Machine-learning estimates, not calculations

| formula | functional | remark | interfacial work of separation [J/m^2] |
|---|---|---|---|
| Pt(001) on NbC(110) | ML-predicted r2SCAN+rVV10 | this method has passed no lab check, and failed one on pairs that react | 4.69 |
| D88 Ti5Si3(0001) grown on rhombohedral Sb2Te3(0001) | ML-predicted r2SCAN+rVV10 | this method failed a lab check: work of separation | 2.15 |
| hexagonal C(0001) grown on cubic LaPt2(111) | ML-predicted r2SCAN+rVV10 | - | 0.79 |
| cubic Ar(110) grown on monoclinic InNbO4(110) | ML-predicted r2SCAN+rVV10 | - | 0.21 |
| anti-Ruddlesden-Popper Ca4P2O(001) grown on NaCl-type LiH(100) | ML-predicted r2SCAN+rVV10 | - | 0.44 |
| Fm-3m Rh2P(100) on Pbam Ru5Si3(110) | ML-predicted r2SCAN+rVV10 | - | 4.93 |
| C2/m Hf2Te(001) on P4/mmm TaRu(101) | ML-predicted r2SCAN+rVV10 | - | 2.35 |
| hexagonal Ta2AlC(0001) grown on orthorhombic Ag2O3(110) | ML-predicted r2SCAN+rVV10 | this method failed a lab check: work of separation | 9.59 |
| Co(0001) on GaN(11−20) (wurtzite structure) | ML-predicted r2SCAN+rVV10 | this method failed its lab check | 2.4 |
| triclinic Fe3Al2Si3(001) grown on SnSe(100) (Pnma) | ML-predicted r2SCAN+rVV10 | - | 1.59 |
| L21 Co2FeAl(111) grown on orthorhombic SrGd2O4(001) | ML-predicted r2SCAN+rVV10 | this method failed a lab check: work of separation | 1.51 |
| hexagonal Hf5Al3N(0001) grown on trigonal La2O3(01-11) | ML-predicted r2SCAN+rVV10 | this method failed a lab check: work of separation | 1.85 |